Machine-learning estimates, not calculations

crystal, theory, remark, work of separation [J/m2]
Ti2GaC(0001) [P6_3/mmc]/Ba2BiSbO6(10-11) [R-3], ML-predicted r²SCAN+rVV10, this method failed a lab check: work of separation, 4.24
TiSi-terminated Ti5Si3(10−11) (Mn5Si3 structure) covered by Ti(0001), ML-predicted r²SCAN+rVV10, "this method has passed no lab check, and failed one on pairs that react", 4.03
NiTe2(0001) [P-3m1]/ScNi2(100) [Fd-3m], ML-predicted r²SCAN+rVV10, -, 2.64
Ir(111) [Fm-3m]/GeSe(100) [Pnma], ML-predicted r²SCAN+rVV10, this method failed a lab check: work of separation, 2.01
Y2BiO2(103) [I4/mmm]/MnIr(110) [P4/mmm], ML-predicted r²SCAN+rVV10, -, 2.17
La2Hf2O7(110) [Fd-3m]/Cu2HgGeS4(110) [I-42m], ML-predicted r²SCAN+rVV10, -, 0.67
Ti2N(110) [P4_2/mnm]/Fe3Al(100) [Fm-3m], ML-predicted r²SCAN+rVV10, -, 4.52
YSe(100) [Fm-3m]/NdS(100) [Fm-3m], ML-predicted r²SCAN+rVV10, -, 1.39
I4/mmm TiAl3(101) on P-6m2 MoP(0001), ML-predicted r²SCAN+rVV10, -, 4.25
SrHg(100) [Pm-3m]/Zr3Si(100) [P4_2/n], ML-predicted r²SCAN+rVV10, -, 2.35
AgGaS2(101) [I-42d]/ScF3(110) [Pm-3m], ML-predicted r²SCAN+rVV10, -, 0.71
Ni2Si(210) (Co2Si structure) covered by Mg(0001), ML-predicted r²SCAN+rVV10, "this method has passed no lab check, and failed one on pairs that react", 2.38
Pnma BaCO3(101) on I41/a SrZnF4(001), ML-predicted r²SCAN+rVV10, -, 0.78
ErSb(100) [Fm-3m]/Zr5Te6(10-11) [P-3m1], ML-predicted r²SCAN+rVV10, -, 0.66
Al(001) on Y2O3(110) (bixbyite structure), ML-predicted r²SCAN+rVV10, this method failed a lab check: a work of adhesion's change between two substrates, 1.27
RhSi(100) [P2_13]/Nb5Si3(110) [I4/mcm], ML-predicted r²SCAN+rVV10, -, 3.68
NiSb(10-10) [P6_3/mmc]/KBiS2(11-20) [R-3m], ML-predicted r²SCAN+rVV10, this method failed a lab check: work of separation, 0.44
PtAs2(100) [Pa-3]/ThS2(100) [Pnma], ML-predicted r²SCAN+rVV10, -, 0.85
HfTe3(001) [P2_1/m]/BaTiO3(110) [P4mm], ML-predicted r²SCAN+rVV10, this method failed a lab check: work of separation, 0.45
P63/mmc Hf(10-10) on Pmn21 Ag3PSe4(010), ML-predicted r²SCAN+rVV10, this method failed a lab check: work of separation, 2.88
Hf5Si3(10-10) [P6_3/mcm]/Gd3NbO7(100) [Cmcm], ML-predicted r²SCAN+rVV10, this method failed a lab check: work of separation, 2.74
Fddd TiGe2(111) on Pnma Ca2Si(001), ML-predicted r²SCAN+rVV10, this method failed a lab check: work of separation, 1.58
TaN(11-20) [P-6m2]/Tc(0001) [P6_3/mmc], ML-predicted r²SCAN+rVV10, -, 4.44
SrSn(010) [Cmcm]/AuZn(110) [Pm-3m], ML-predicted r²SCAN+rVV10, -, 1.39